Calculated results with some random noise added

## beta-Si3N4 (space group P63/m), C on Si's site next to a vacancy of Si
approximate HSE06 results
remark: the host may rearrange around C_Si–v_Si(-1); C_Si–v_Si can rearrange into a lower defect; v_Si can rearrange into a lower defect
binding energy (attraction positive) for C_Si(0) + v_Si(-1) → C_Si–v_Si(-1): 1.78 eV

## monoclinic HfO2, nearest-neighbor pair of W replacing a Hf atom and S substituting for O
approximate HSE06 results
remark: some electrons of S_O–W_Hf(-4) may be the host's own; some electrons of W_Hf(-3) may be the host's own; a level of S_O–W_Hf may be missing
binding energy (positive if they attract) (Fermi level at the conduction band's bottom): 1.39 eV

## wurtzite AlN (space group P63mc), Mg atom occupying an Al site next to interstitial H
approximate HSE06 results
binding energy for all-neutral constituents: 4.08 eV

## 4H-SiC, B_Si-C_Si complex
approximate HSE06 results
binding energy when E_F lies at the valence band's top: 0.94 eV

## diamond cubic Si, Au substituting for Si directly beside Al occupying one Si site
approximate HSE06 results
complex binding energy, Al_Si(-1) + Au_Si(-1) → Al_Si–Au_Si(-2): 0.44 eV

## alpha-Al2O3, Mg occupying one Al site and C substituting for O side by side
approximate HSE06 results
binding energy (positive if they attract) (C_O(+2) + Mg_Al(-1) → C_O–Mg_Al(+1)): 0.54 eV

## diamond, complex of O in place of one C atom and substitutional P on the C sublattice
approximate HSE06 results
stabilization energy of the pair in O_C(-1) + P_C(0) → O_C–P_C(-1): 5.09 eV

## bixbyite In2O3, complex of a C_O substitution and a vacant O site
approximate HSE06 results
binding energy with pair and constituents neutral: 2.12 eV